Learned estimates of DFT results for real and hypothetical materials (not first-principles results)

a Mg (0001) (P6₃/mmc)/TiC (100) (Fm-3m) stack was studied in ML-r2SCAN+rVV10 (remark: this method failed a lab check), where its work of separation equals 1.75 J/m^2.
a GaP (110) (F-43m)/LaCuO₂ (01-12) (R-3m) stack was studied in ML-r2SCAN+rVV10 (remark: this method failed a lab check), where its work of separation equals 0.79 J/m^2.
a Ru (0001) (P6₃/mmc)/CdS (11-20) (P6₃mc) stack was studied in ML-r2SCAN+rVV10 (remark: this method failed a lab check), where its work of separation equals 1.88 J/m^2.
a SrO (100) (Fm-3m)/ScAlO₃ (100) (Pnma) stack was studied in ML-r2SCAN+rVV10 (remark: this method failed a lab check), where its work of separation equals 1.02 J/m^2.
Within ML-r2SCAN+rVV10, a NiAl (110) (Pm-3m)/ZnAl₂O₄ (110) (Fd-3m) stack (remark: this method failed a lab check) is found to have a work of separation of 1.48 J/m^2.
I41/amd YSi2(001) on Fm-3m Au(110), fit 4 was studied in ML-r2SCAN+rVV10 (remark: this method failed a lab check), where its work of separation equals 2.69 J/m^2.
a HfTe₅ (010) (Cmcm)/GaSe (0001) (P6₃/mmc) stack was studied in ML-r2SCAN+rVV10 (remark: this method failed a lab check), where its work of separation equals 0.21 J/m^2.
P6/mmm SrAg5(11-21) on R-3m PtTe(0001) was studied in ML-r2SCAN+rVV10 (remark: this method failed a lab check), where its work of separation equals 1.20 J/m^2.
a Ni (111) (Fm-3m)/BaTiO₃ (100) (P4mm) stack was studied in ML-r2SCAN+rVV10 (remark: this method failed a lab check), where its work of separation equals 1.84 J/m^2.
a Re (10-10) (P6₃/mmc)/C (100) (Fd-3m) stack was studied in ML-r2SCAN+rVV10 (remark: this method failed a lab check), where its work of separation equals 5.15 J/m^2.
Within ML-r2SCAN+rVV10, a RbTmS₂ (0001) (R-3m)/CuGaSe₂ (110) (I-42d) stack (remark: this method failed a lab check) is found to have a work of separation of 0.24 J/m^2.
Within ML-r2SCAN+rVV10, a Ca₅P₃O₁₂F (11-20) (P6₃/m)/Ge (110) (Fd-3m) stack (remark: this method failed a lab check) is found to have a work of separation of 0.62 J/m^2.